Machine-learning estimates, not calculations

Task: estimate the ML-HSE result for a substitutional N dopant adjacent to interstitial vanadium in elemental silicon.
Answer: E_bind (energy released on pairing) for N_{Si} (q = 0) + vanadium_{i} (q = +1) ⇌ (N_{Si}-vanadium_{i}) (q = +1) 1.89 eV

Task: estimate the ML-predicted HSE06 result for Al on Ga's site next to Sr on Ga's site in zinc-blende GaSb in F-43m.
Answer: equilibrium binding energy at the conduction band's bottom 0.04 eV

Task: estimate the surrogate HSE06 result for B on the Al sublattice with substitutional O on the N site as its nearest neighbour in wurtzite AlN.
Answer: binding energy (positive if they attract) (B_Al(0) + O_N(-1) → B_Al–O_N(-1)) 0.9 eV

Q: What does surrogate HSE06 give for I on O's site next to In on Ti's site in rutile TiO2?
A: The neutral binding energy is 3.24 eV.

Q: What does ML-predicted HSE06 give for the B_Si-Ga_Si complex in Si2N2O in Cmc21?
A: The complex binding energy, B_Si(+1) + Ga_Si(0) → B_Si–Ga_Si(+1) is 0.81 eV.

Q: What does surrogate HSE06 give for a complex of Mg occupying one Hf site and one K atom in an interstitial position at nearest-neighbour separation in polar orthorhombic HfO2?
A: The association energy for Mg_Hf(-2) + K_i(+1) → Mg_Hf–K_i(-1) is 1.07 eV.

Q: What does estimated HSE06 give for Nb on Sn's site next to interstitial Na in rutile SnO2?
A: The binding energy at E_F = the valence band's top is -0.25 eV.

Q: What does surrogate HSE06 give for the Cu_Sc-V_O pair in C-type Sc2O3?
A: The energy released by the reaction Cu_Sc(0) + v_O(+2) → Cu_Sc–v_O(+2) is 1.09 eV.

Task: estimate the ML-predicted HSE06 result for a complex of a Cl_i interstitial and a lithium interstitial in zinc-blende InP.
Answer: complex binding energy with E_F at the conduction band's bottom 0.59 eV

Task: estimate the estimated HSE06 result for a complex of an I atom occupying a N site and substitutional N on the B sublattice in h-BN.
Answer: binding energy of the complex formed via I_N(0) + N_B(-1) → I_N–N_B(-1) 3.56 eV

Q: What does ML-estimated HSE06 give for Fe at a site normally held by Ge next to Mg at a site normally held by Ge in α-quartz GeO2 in P3121?
A: The energy released by the reaction Fe_Ge(0) + Mg_Ge(-1) → Fe_Ge–Mg_Ge(-1) is 1.03 eV.

Q: What does ML-predicted HSE06 give for one Te atom in place of a host N atom next to one Na atom in place of a host Si atom in β-Si3N4 in P63/m?
A: The binding energy (positive if they attract) (Na_Si(-3) + Te_N(+1) → Na_Si–Te_N(-2)) is 2.85 eV.

Q: What does estimated HSE06 give for Be on Hf's site next to La on Hf's site in HfZrO4 in Pc (an ordered alloy)?
A: The binding energy with the Fermi level at the conduction band's bottom is 0.22 eV.

Q: What does ML-estimated HSE06 give for the Cl_i-Mn_i pair in 4H-SiC in P63mc?
A: The binding energy for Cl_i(+1) + Mn_i(0) → Cl_i–Mn_i(+1) is 1.02 eV.

Task: estimate the ML-estimated HSE06 result for a nearest-neighbor pair of Si on the Ga site and Sc in place of one In atom in InGaZnO4 in P2/m (an ordered alloy).
Answer: binding energy (positive if they attract) (Sc_In(0) + Si_Ga(+1) → Sc_In–Si_Ga(+1)) 0.06 eV

Task: estimate the ML-predicted HSE06 result for a nearest-neighbor pair of substitutional hafnium on the silicon sublattice and barium substituting for silicon in α-quartz SiO2.
Answer: equilibrium binding energy at the valence band's top 0.85 eV